Predictions of a model fitted to DFT for real and hypothetical materials.

formula  symmetry  system  functional  ionization potential [eV]
Tl₃Cs₃Ta₂Se₈  C2  (100) slab  ML-r2SCAN meta-GGA  4.97